Values estimated by a neural network for real and hypothetical materials (not simulated directly).

| formula | space group | system | functional | surface formation energy [J/m^2] |
|---|---|---|---|---|
| (0001)-oriented KIn7Nb8F48 surface | R-3 | - | ML-r²SCAN | 0.0 |
| (10-1)-oriented GeAsN3 surface | P2_1/m | - | ML-r2SCAN+rVV10 | 0.5 |
| (10-12)-oriented SrIr6Si4 surface | P-6m2 | - | ML-r²SCAN | 2.0 |
| (110)-oriented TmRhTe surface | F-43m | - | ML-r²SCAN | 1.1 |
| (10-1)-oriented C3H5N2NaO4S surface | P2_1/c | - | ML-r²SCAN | 0.2 |
| (100)-oriented SrPd4Si2 surface | P4_2/mnm | - | ML-r²SCAN | 1.2 |
| (30-31)-oriented Nb3VTe8 surface | P-6m2 | - | ML-GGA-PBEsol | 0.5 |
| (10-12)-oriented Ti2MnO6 surface | P-31m | - | ML-r2SCAN+U+rVV10 | 1.3 |
| (111)-oriented Ra3Zr2O7 surface | Cmcm | - | ML-r²SCAN | 0.9 |
| (011)-oriented ZrMn3Si5 surface | P1 | - | ML-r²SCAN | 1.7 |
| (110)-oriented CsNb3Ge5 surface | Cmcm | - | ML-GGA-PBEsol | 0.8 |
| (001)-oriented LuAl6In2MoO15 surface | P2_1/c | - | ML-GGA-PBEsol | 1.3 |
| (21-31)-oriented Ti3Si5 surface | P-62m | - | ML-GGA-PBEsol | 1.8 |
| (01-15)-oriented GdTeF surface | R-3m | - | ML-r²SCAN | 0.4 |
| (100)-oriented PdIrSe6 surface | P-1 | - | ML-r2SCAN+rVV10 | 0.3 |
| InClO4 | I41/a | (101) surface | ML-r²SCAN | 0.2 |